ML estimates for materials that may not exist:

amorphous Cu58Co29Hf13 oxide | ML-r²SCAN+rVV10 (remark: a learned potential made the glass) | formation energy: -1.68 eV per atom
tetragonal Li$_{2}$CN$_{2}$(101)/orthorhombic K$_{2}$PtS$_{2}$(011) | ML-r²SCAN+rVV10 (remark: this method failed a lab check) | ideal work of separation: 0.47 J/m²
Os$_{3}$Ru$_{3}$S$_{16}$ (Pca2$_{1}$) | ML-DFT (r2SCAN) | bulk modulus B$_{0}$: 134 GPa
La2Co12As7 (P-6) | ML-r²SCAN+rVV10 | G: 79 GPa